- As$_6$O$_7$(SeO$_4$)$_2$ [Ccc2]: ML-r2SCAN highest infrared-active longitudinal optical mode frequency 982 cm^-1